# Machine-learning estimates for possibly hypothetical materials (not calculations)

Q: What does ML-HSE06 give for the (20-1) face of monoclinic Ho4Cu2Sr9O14 [C2/m] (from the bulk band edges) (remark: 4f levels left out)?
A: The ionisation energy is 3.95 eV.

Task: estimate the ML-HSE06 result for the (10-17) surface of Ca2SeS [R-3m] (from the bulk band edges).
Answer: ionisation energy 5.40 eV

Q: What does ML-HSE06 give for the (111) face of orthorhombic ZrCd2O4 [Pbam] (from the bulk band edges)?
A: The ionisation energy is 6.69 eV.

Task: estimate the ML-HSE06 result for the (100) face of monoclinic ZnAg2GeTe2Se2 [C2] (from the bulk band edges).
Answer: ionisation energy 5.15 eV

Task: estimate the ML-HSE06 result for the (001) face of triclinic GaH16C8O12 [P1] (from the bulk band edges).
Answer: ionisation energy 6.90 eV

Q: What does ML-r2SCAN give for the (10-1) face of monoclinic Sc2Ca2O2S3 [C2/m] (from the bulk band edges)?
A: The ionisation energy is 5.17 eV.

Task: estimate the ML-r2SCAN result for the (010) surface of Sb2O5 [Fdd2] (from the bulk band edges).
Answer: ionisation energy 8.87 eV

Q: What does ML-HSE06 give for the (101) face of monoclinic Fe2SrF6 [C2/m] (from the bulk band edges)?
A: The ionisation energy is 5.42 eV.

Q: What does ML-HSE06 give for the (11-20) face of trigonal AgSnS5P [P3c1] (from the bulk band edges)?
A: The ionisation energy is 6.40 eV.

Q: What does ML-HSE06 give for the (110) surface of ZnZrF6 [Fm-3m] (from the bulk band edges)?
A: The ionisation energy is 11.59 eV.

Task: estimate the ML-r2SCAN result for the (102) face of orthorhombic ZnLiKSb2O7 [Pmc21] (from the bulk band edges).
Answer: ionisation energy 6.44 eV

Task: estimate the ML-HSE06 result for the (10-10) face of hexagonal GaNiDy3Se7 [P63] (from the bulk band edges) (remark: 4f levels left out).
Answer: ionisation energy 6.25 eV

Q: What does ML-HSE06 give for the (010) face of orthorhombic YCuBaS3 [Cmcm] (from the bulk band edges)?
A: The ionisation energy is 2.87 eV.

Q: What does ML-r2SCAN+U give for the (10-11) face of rhombohedral CrKF6 [R-3] (from the bulk band edges)?
A: The ionisation energy is 8.54 eV.

Task: estimate the ML-r2SCAN result for the (10-10) face of trigonal Li2BaGeS4 [P3121] (from the bulk band edges).
Answer: ionisation energy 5.11 eV

Q: What does ML-r2SCAN give for the (10-1) face of monoclinic Rh2In5VTi3O18 [C2/c] (from the bulk band edges)?
A: The ionisation energy is 5.01 eV.